Gd5O2Se5 (space group C2/m) was studied in ML-r²SCAN, where its rms Fermi velocity equals 3.40 ×10⁵ m/s.
Within ML-r2SCAN+U, LiZnVO4 (space group R-3) (at 300 K) is found to have a frequency below which heat is carried (50%) of 43.4 cm-1.
Cu5In6 (space group C2/m) was studied in ML-r²SCAN, where its resistivity times mean free path along worst axis equals 13.9 ×10⁻¹⁶ Ω m².
NaRh6 (space group Cmcm) was studied in ML-r²SCAN, where its Young's modulus equals 155 GPa.